Machine-learning estimates, not calculations

Q: What does ML-r²SCAN+rVV10 give for Cmcm NiB(111) on Fd-3m Si(111) (remark: this method failed a lab check: work of separation)?
A: The work of separation is 2.51 J/m2.